Formula  Space group  System  Functional  Remark  Result
tetragonal Zn$_2$BeSnSe$_4$  I$\bar{4}$  neutral Zn vacancy (V$_\text{Zn}$), Zn-rich growth conditions  ML-r2SCAN+rVV10  -  E$_{form}$ 1.2 eV
orthorhombic LaMg$_2$Ag  Cmcm  -  ML-DFT (r2SCAN)  -  predicted VBM–CBM gap 0.0 eV
monoclinic Ni$_2$O(SO$_4$)  C2/m  (110) facet, from the bulk band edges  ML-hybrid DFT (HSE06)  -  ionisation energy 8.2 eV
triclinic RbHf$_2$TlF$_{10}$  P$\bar{1}$  -  ML-DFT (r2SCAN)  without LO-TO splitting  highest Γ-point phonon frequency 616 cm⁻¹